HfVW [P$\bar{6}$m2, No. 187] / ML-r²SCAN / Drude plasma frequency 3.5 eV
Hf2Ta3V3Zn2Rh2 [P1] / ML-r²SCAN / estimated electronic band gap 0.0 eV
CuPdMnS$_4$ [Imma, No. 74] / ML-r²SCAN / ΔH$_f$ -0.5 eV atom⁻¹
NbMnNiPt [Pmmm, No. 47] / ML-r²SCAN / shear modulus 101 GPa
Sc$_3$V$_4$InSbO$_{18}$ [P$\bar{1}$, No. 2] / ML-r²SCAN / ε$_s$ 17
Zr$_2$Pd/GaSb(110) contact / ML-r2SCAN with HSE06 band edges (remark: this method failed a lab check) / Schottky barrier height for electrons 0.3 eV
Cmcm ScGe2(010) on I-42d CuAlTe2(103) / ML-r2SCAN+rVV10 with HSE06 band edges (remark: this method failed a lab check) / Schottky barrier height for electrons 1.4 eV
MgZr(GdO$_3$)$_2$ [P1, No. 1] / ML-r2SCAN, quasi-harmonic to first order / mean linear thermal expansion coefficient at room temperature from r2SCAN 8 10⁻⁶/K